Q: What does ML-r2SCAN give for a neutral O vacancy in K$_{2}$HfTeO$_{6}$ (space group Fm$\bar{3}$m) (at the O-rich extreme)?
A: The E$_{form}$ is 3.51 eV.

Q: What does ML-r²SCAN+D4 give for CsZr$_{3}$Te$_{2}$ (space group Cmcm)?
A: The modulus of elasticity in shear is 20.7 GPa.

Q: What does ML-r2SCAN give for a V contact to AlN (000$\bar{1}$)?
A: The specific interfacial energy is 2.07 J/m2.

Q: What does an ML model of the study of adsorption in HSE06 (starting from r²SCAN's structures) give for the (01$\bar{1}$8) surface of Cd$_{2}$Au$_{3}$Al$_{3}$ (space group R$\bar{3}$m)?
A: The hybrid-DFT (HSE06) adsorption energy for *H is -0.10 eV.

Task: estimate the ML-r²SCAN+rVV10 result for amorphous Sn49Hf19Zn16Mg16 oxide (remark: a learned potential made the glass).
Answer: modulus of elasticity in tension 129 GPa

Task: estimate the ML model of a dielectric-dependent hybrid + spin-orbit coupling result for the PbZrO$_{3}$/Ba$_{0.5}$Sr$_{0.5}$TiO$_{3}$ heterojunction on a (001) BiScO$_{3}$ substrate (remark: this method failed a lab check).
Answer: barrier height for holes going from PbZrO$_{3}$ to Ba$_{0.5}$Sr$_{0.5}$TiO$_{3}$ 0.52 eV

Q: What does ML-r²SCAN with HSE06 band edges give for a F vacancy in Cs$_{6}$Yb$_{3}$Tl$_{6}$IrF$_{24}$ (space group Fm$\bar{3}$m) (in the growth limit that most favours this defect) (remark: further charges may be stable)?
A: The formation energy (E$_{F}$ = E$_{g}$/2) is 1.00 eV.

Task: estimate the ML model of a dielectric-dependent hybrid + spin-orbit coupling result for the β-AlIn$_{0.5}$Ga$_{0.5}$O$_{3}$/β-(Al$_{0.375}$Ga$_{0.625}$)$_{2}$O$_{3}$ heterojunction on a ($\bar{2}$01) β-In$_{0.25}$Ga$_{1.75}$O$_{3}$ substrate (remark: this method failed a lab check).
Answer: barrier height for electrons going from β-AlIn$_{0.5}$Ga$_{0.5}$O$_{3}$ to β-Al$_{0.75}$Ga$_{1.25}$O$_{3}$ 0.15 eV

Q: What does ML-r²SCAN, quasi-harmonic to first order give for Zr$_{6}$FeSi$_{6}$ (space group P6$_{3}$/mcm)?
A: The mean linear thermal expansion coefficient at 300 K from r2SCAN is 8.0 ppm/°C.

Q: What does ML-r²SCAN with HSE06 band edges give for Cr on Al's site in Sr6Y2Al4O15 (space group C2) (in the growth that favours it most) (remark: further charges may be stable)?
A: The formation energy (E$_{F}$ = E$_{g}$/2) is 0.57 eV.

Task: estimate the ML-r²SCANh result for LaZrSbO6 (space group Pna21) (remark: without LO-TO splitting).
Answer: maximum zone-center phonon frequency (no LO-TO splitting) 776 cm^-1

Q: What does ML-HSE06 + spin-orbit coupling give for MgSe/GaAs on Si0.03Ge0.97(001) (remark: this method failed a lab check)?
A: The barrier height for holes going from MgSe to GaAs is -1.78 eV.

Task: estimate the ML-r2SCAN result for the (10$\bar{1}$0) surface of SrWN$_{2}$ (space group P$\bar{6}$m2).
Answer: specific surface energy 1.26 J/m2

Task: estimate the ML-r²SCAN+rVV10 result for TlPd2S3 (space group P-3m1).
Answer: average electron effective mass 0.41 m₀

Task: estimate the ML-HSE06 result for MgTa$_{2}$N$_{4}$ (space group P6$_{3}$mc).
Answer: estimated bandgap energy 1.90 eV

Q: What does ML-r2SCAN give for the (10$\bar{1}$0) surface of Zr$_{3}$Co$_{2}$CuRh$_{3}$ (space group P$\bar{6}$2m)?
A: The E$_{vac}$ − E$_{F}$ is 3.98 eV.

Q: What does ML-HSE06 give for interstitial N in Ga6P9S4N25 (space group P21) (remark: further charges may be stable)?
A: The ε(0/-) − E$_{v}$ is 2.12 eV.

Task: estimate the ML-r²SCAN+rVV10 with HSE06 band edges result for single-layer HfSe$_{2}$ contacted by TiS$_{2}$ (remark: this method failed a lab check).
Answer: barrier height Φ$_{Bn}$ 1.03 eV

Task: estimate the ML-r²SCAN+rVV10 with HSE06 band edges result for Os(0001) on CdF2(110) (fluorite structure).
Answer: barrier height Φ$_{Bn}$ 0.82 eV

Q: What does ML-r²SCAN+rVV10 give for a film of tetragonal TiSb$_{2}$ (112) on tetragonal CuInS$_{2}$ (110) (remark: this method failed a lab check)?
A: The work of separation (WoS) is 0.98 J/m2.

Q: What does ML-r²SCAN+rVV10 with HSE06 band edges give for delafossite PtCoO$_{2}$ (0001) on a rhombohedral B$_{6}$P (0001) substrate (remark: this method failed a lab check)?
A: The barrier height Φ$_{Bn}$ is 1.48 eV.

Task: estimate the ML-r2SCAN result for Li$_{4}$Br$_{3}$F (space group I422) (remark: without LO-TO splitting).
Answer: maximum zone-center phonon frequency (no LO-TO splitting) 427 cm^-1

Q: What does ML-PBEsol give for NaSn$_{2}$Sb$_{2}$ (space group R$\bar{3}$m)?
A: The ρ(300 K) is 67 μΩ-cm.

Q: What does ML-r2SCAN give for NaBa$_{4}$InS$_{6}$ (space group I4$_{1}$/amd) (temperature: 300)?
A: The isotopically pure average lattice thermal conductivity at 300 K (r2SCAN, BTE) is 1.27 W/mK.